## AlSiAs in P3m1, temperature: 300
ML-r²SCAN+rVV10 results
mean lattice thermal conductivity with one isotope of each element at 300 K by the Boltzmann equation in r2SCAN: 73 W/(m K)

## Cs2BeGeTe4 in Fddd, temperature: 300
ML-r²SCAN+rVV10 results
mean lattice thermal conductivity with one isotope of each element at 300 K by the Boltzmann equation in r2SCAN: 0.45 W/(m K)

## C4H12Cu3N20 in P-1
ML-DFT-r2SCAN results
mean lattice thermal conductivity with one isotope of each element at 300 K by the Boltzmann equation in r2SCAN: 1.56 W/(m K)

## CaIr2O4 in Fd-3m, at 300 K
ML-DFT-r2SCAN results
isotopically pure lattice thermal conductivity: 12.3 W/(m K)

## Zn2Cd3Si5As10 in Pmmm, at 300 K
ML-r²SCAN+rVV10 results
isotopically pure lattice thermal conductivity: 6.5 W/(m K)

## YMoN3 in R3c, at 300 K
ML-DFT-r2SCAN results
isotopically pure lattice thermal conductivity: 6.9 W/(m K)

## ordered Ca0.5Sr0.5O in R-3m
ML-DFT-r2SCAN results
mean lattice thermal conductivity with one isotope of each element at 300 K by the Boltzmann equation in r2SCAN: 8.4 W/(m K)

## Mg3PtO2(BO3)2 in C2/m, at 300 K
ML-DFT-r2SCAN results
isotopically pure lattice thermal conductivity: 25.9 W/(m K)